At the ML-r²SCAN level, SrScTa [P4/mbm, No. 127] shows a volume-specific absorption cross-section σ_abs/V of a small sphere in H₂O (400–700 nm) of 24.0 μm²/μm³.

At the ML-r²SCAN level, LaRhGeSb [P4/nmm, No. 129] shows a volume-specific absorption cross-section σ_abs/V of a small sphere in H₂O (400–700 nm) of 16.2 μm²/μm³.

At the ML-r²SCAN level, Rh5Sc4Sn [P4/mmm] shows a volume-specific absorption cross-section σ_abs/V of a small sphere in H₂O (400–700 nm) of 18.9 μm²/μm³.

According to ML-r²SCAN, Ba2RhCa3As4 [P-4m2, No. 115] has a volume-specific absorption cross-section σ_abs/V of a small sphere in H₂O (400–700 nm) of 12.8 μm²/μm³.

According to ML-r²SCAN, SrYMg2 [P4/mmm, No. 123] has a volume-specific absorption cross-section σ_abs/V of a small sphere in H₂O (400–700 nm) of 26.8 μm²/μm³.

At the ML-r²SCAN level, La3Rh9Si2Sb3 [P-62m, No. 189] shows a volume-specific absorption cross-section σ_abs/V of a small sphere in H₂O (400–700 nm) of 15.2 μm²/μm³.

According to ML-r²SCAN, La2HoReS6 [Fm-3m, No. 225] has a volume-specific absorption cross-section σ_abs/V of a small sphere in H₂O (400–700 nm) of 5.01 μm²/μm³.

According to ML-r²SCAN, GaV2B6 [P6/mmm, No. 191] has a volume-specific absorption cross-section σ_abs/V of a small sphere in H₂O (400–700 nm) of 13.7 μm²/μm³.

At the ML-r²SCAN level, Ti6AlGe [P-6m2] shows a volume-specific absorption cross-section σ_abs/V of a small sphere in H₂O (400–700 nm) of 13.4 μm²/μm³.

According to ML-r²SCAN, CaLa3Ir8 [R3m] has a volume-specific absorption cross-section σ_abs/V of a small sphere in H₂O (400–700 nm) of 13.0 μm²/μm³.

At the ML-r²SCAN level, Ag9Pd10Rh5 [Cmmm] shows a volume-specific absorption cross-section σ_abs/V of a small sphere in H₂O (400–700 nm) of 16.9 μm²/μm³.

According to ML-r²SCAN, ScNi2B4 [Immm, No. 71] has a volume-specific absorption cross-section σ_abs/V of a small sphere in H₂O (400–700 nm) of 16.3 μm²/μm³.